Compound  Symmetry  Theory  Longitudinal sound velocity [km s⁻¹]
YbPt  Pnma  ML-r2SCAN meta-GGA  3.1
EuFe2Pd4Sb  R-3m, no. 166  ML-r2SCAN meta-GGA  4.0
V3Mg3RhCu2  P-62m  ML-r2SCAN meta-GGA  5.4
BaGa2Si2  I4/mmm, no. 139  ML-r2SCAN meta-GGA  4.5